Calculated results with some random noise added

1. 4H-silicon carbide (P6_3mc), Mg–B complex (Mg(Si)–B(C)): approximate HSE06 hybrid DFT (remark: B_C–Mg_Si can rearrange into a lower defect) binding energy of the complex ((B(C)–Mg(Si)) (q = -1) from B(C) (q = -1) + Mg(Si) (q = 0), positive = bound) 1.32 eV
2. monoclinic hafnium oxide (P2_1/c), Sn–Mg complex (Sn(Hf)–Mg(Hf)): approximate HSE06 hybrid DFT (remark: the host may rearrange around Mg_Hf–Sn_Hf(+1); a lower state of Mg_Hf–Sn_Hf(+1) may be missing) charge-state transition level (+1/0) referenced to the VBM 1.19 eV